These calculated values have been blurred a little, so none is exact.

In this work, the electron barrier from the first layer into the second for an AlSb0.5As0.5/In0.4375Al0.4375Ga0.125As heterostructure on InP(001) at the approximate HSE06 + SOC level is -0.45 eV.
Note on Co with I in solid solution (750 K): segregation energy at the deepest site with approximate DFT-r2SCAN is about -1.77 eV.
For a bilayer with WTeS on top of molybdenum disulfide (remark: this method failed a lab check: barrier for holes), we find the approximate r²SCAN+rVV10 with HSE06 band edges hole barrier from the lower sheet into the upper to be 0.1 eV.
The approximate HSE06 + SOC prediction for the hole barrier from the first layer into the second of Zn0.0625Cd0.9375Te/Cd0.8125Mg0.1875Te on Cd0.8125Mg0.1875Te(001) is about 0.0 eV.
Method: approximate DFT-HSE06; property: migration barrier (in all three dimensions); structure: interstitial Au diffusion in ordered zincblende GeSi (+1 charge state); value: about 0.12 eV.
In the approximate DFT-r2SCAN description of Si migration by the vacancy mechanism in Rh (Fm-3m, fcc, on Rh's site, paired with a vacancy of Rh), the vacancy formation energy is about 1.86 eV.
We report the approximate DFT-HSE06 migration barrier (within the (0 0 1) plane) for diffusion of the S_N-V_N complex in wurtzite GaN (+2 charge state) (remark: The guest and the vacancy have formal charges of one sign, so they may repel, and be kept together only by the definition) as 4.1 eV.
Approximate r²SCAN+rVV10 with HSE06 band edges | a bilayer with tungsten sulfoselenide on top of ZrSSe (remark: this method failed a lab check: barrier for holes) | hole barrier from the lower sheet into the upper | -0.43 eV
